Machine-learning estimates, not calculations

We ran ML-predicted HSE06 on a complex of the Mg_Ge substitutional defect and a single As atom replacing Ge at nearest-neighbour separation in quartz-type GeO2 and found that its complex binding energy for total charge +1 is 0.73 eV.

When migration of the vanadium interstitial in rutile SnO<sub>2</sub> (charge state +1) is calculated with estimated HSE06, the migration barrier is 0.92 eV.

When the Mo-on-Hf substitution next to one As atom in place of a host Hf atom in monoclinic HfO2 is calculated with estimated HSE06 (remark: shallow levels aren't counted), the thermodynamic charge transition level (-1/-2) from the valence band is 4.71 eV.

When substitutional Ge on the Zr site directly beside one C atom in place of a host O atom in HfZrO4 (Pc) (an ordered alloy) is calculated with ML-HSE06, the binding energy (positive if they attract) (C_O(-2) + Ge_Zr(0) → C_O–Ge_Zr(-2)) is 1.27 eV.

When the Ru interstitial in the +2 charge state in GaP (F-43m) (zinc-blende) is calculated with ML-estimated r2SCAN, the migration energy is 1.32 eV.

We ran ML-HSE06 on Ge on Al's site next to Ta on Al's site in sapphire (Al2O3) (remark: shallow levels aren't counted) and found that its +2/+1 level, VBM-referenced is 4.28 eV.

We ran ML-estimated HSE06 on the nearest-neighbour configuration of Zn occupying one Ga site and the As_Zn substitutional defect in InGaZnO4 (P2/m) (an ordered alloy) and found that its binding energy for As_Zn(+2) + Zn_Ga(-1) → As_Zn–Zn_Ga(+1) is 0.79 eV.

When Au on Si's site next to Pt on Si's site in c-Si is calculated with surrogate HSE06, the binding energy (Fermi level at the valence band's top) is 1.16 eV.

We ran ML-predicted r2SCAN on vacancy-mediated La diffusion in Ga2O3 (C2/m) (β-phase, on Ga's site, paired with a vacancy of Ga, charge -3) and found that its diffusion barrier is 2.36 eV.

We ran surrogate HSE06 on Mo on Si's site next to Sc on Hf's site in hafnon, HfSiO4 (remark: shallow levels aren't counted) and found that its 0/-1 charge-state transition energy above the VBM is 4.12 eV.

When the +1 state of H interstitial in ZnTe (zinc-blende) is calculated with ML-HSE06, the energy barrier for diffusion (excluding formation) is 0.5 eV.

When Cd substituting for Al next to a F interstitial in zinc-blende AlAs is calculated with surrogate HSE06 (remark: shallow levels aren't counted), the transition level for 0/-2 relative to the VBM is 0.96 eV.

When the first-neighbour pair formed by Si occupying one N site and S occupying one N site in hexagonal GaN is calculated with ML-predicted HSE06, the association energy for S_N(+1) + Si_N(+1) → S_N–Si_N(+2) is -0.14 eV.

We ran ML-HSE06 on substitutional B on the Zr site next to a single Mg atom replacing Zr in m-ZrO2 (remark: shallow levels aren't counted) and found that its 0/-1 level below the conduction band minimum is 4.03 eV.

When a complex of Sc in place of one Ti atom and Y at a Sr site in antiferrodistortive SrTiO3 is calculated with surrogate HSE06, the binding energy (positive if they attract) (Sc_Ti(-1) + Y_Sr(+1) → Sc_Ti–Y_Sr(0)) is -0.12 eV.

We ran ML-HSE06 on interstitial H beside Cl on the O site in fluorite CeO2 and found that its pair binding energy at total charge +1 is 0.21 eV.

We ran ML-predicted HSE06 on Si_Zn with a neighbouring V_Zn in the -2 charge state in wurtzite ZnO and found that its activation energy for migration is 2.03 eV.

When a complex of Ti at a B site and Y in place of one B atom in h-BN (P63/mmc) is calculated with ML-HSE06 (remark: shallow levels aren't counted), the energy of the +1/0 transition above the valence band top is 2.95 eV.

We ran estimated HSE06 on P(i) in the +5 charge state in Cu2O (Pn-3m) (cuprite) and found that its diffusion barrier is 1.6 eV.

When F occupying one O site and the Cu_i defect on neighbouring sites in bixbyite Sc2O3 is calculated with ML-HSE06, the binding energy (positive if they attract) (F_O(-1) + Cu_i(-1) → F_O–Cu_i(-2)) is 0.96 eV.

We ran surrogate HSE06 on the +1 state of Lu on interstitial sites in diamond and found that its diffusion barrier is 3.13 eV.

When mobile interstitial C in charge state 0 in Si2N2O (orthorhombic) is calculated with estimated r2SCAN, the rate-limiting migration barrier is 1.65 eV.

We ran ML-estimated HSE06 on O at a site normally held by C and a single Nb atom replacing Si side by side in 4H-SiC (P63mc) (remark: shallow levels aren't counted) and found that its E(+1/0) − E_VBM is 2.33 eV.

When diffusing Sb interstitials [-1] in CdTe (zinc-blende) is calculated with surrogate r2SCAN, the migration barrier is 0.64 eV.